- Au7Cd2Eu2La4Sr(001) surface (No. 123): ML-r²SCAN surface formation energy 0.75 J/m2
- ordered Cs0.5K1.5InCl3 (No. 12): ML-HSE estimated band gap 4.21 eV
- Zr3Zn2N (P4132), (210) surface: an ML model of the study of adsorption in HSE06 (starting from r²SCAN's structures) hybrid-DFT (HSE06) adsorption energy for *Cl -2.98 eV
- Al2O12Si3Sr3 (No. 230): ML-r²SCAN, without spin-orbit coupling, over all directions electron band mass 0.47 m_0
- In0.4375Ga0.5625As/Zn0.8125Cd0.1875S0.3125Se0.6875 on GaSb(001): ML-HSE06 + SOC (remark: this method failed a lab check) conduction band step from In0.4375Ga0.5625As to Zn0.8125Cd0.1875S0.3125Se0.6875 0.54 eV
- In3Ga6Cu3As4Se6 (P1), interstitial Cu: ML-HSE (remark: further charges may be stable) ε(+/0) − Ev 0.88 eV
- GeAl8 (I4/mmm), (301) surface: ML-r²SCAN vacuum work function 4.14 eV
- Ta4GaTe8 (Pbam), (110) surface: ML-r²SCAN r²SCAN ΔE_ads(H) -0.12 eV
- calcium gold oxide CaAu2O4 (No. 141): ML-r²SCAN+U bulk modulus 73 GPa
- glassy Si–Al–O–N (29.7 at.% Si, 9.9 at.% Al, 32.6 at.% O and 27.8 at.% N): ML-r²SCAN with HSE06's shift (remark: a learned potential made the glass; this method failed a lab check) estimated optical band gap Eg from the Tauc plot 5.27 eV
- β-Ga0.5Al1.5O3/β-Ga1.25Al0.75O3 grown on β-Al1.5In0.5O3(010): an ML model of a dielectric-dependent hybrid + SOC (remark: this method failed a lab check) valence band step from β-Al0.75Ga1.25O3 to β-Al1.5Ga0.5O3 -0.17 eV
- intermetallic Sr2Rh (No. 225): ML-r²SCAN electrical resistivity at 300 K 34.5 μΩ·cm
- AgMg(110) on ZnWO4(010): ML-r²SCAN+rVV10 with HSE06 band edges n-type SBH 0.39 eV
- interface between crystalline Ti3Mo and a-Al2O3, interfacial oxygen 7 nm⁻²: ML-r²SCAN (remark: a learned potential made the glass) ideal work of separation with unrelaxed surfaces 2.25 J/m2
- BO20P5Sr6 (No. 120), temperature: 300: ML-r²SCAN r2SCAN-BTE orientationally averaged lattice thermal conductivity at 300 K in the isotopically pure limit 0.75 W/mK
- ClO4Y3 (No. 63): ML-r²SCAN bulk modulus 104 GPa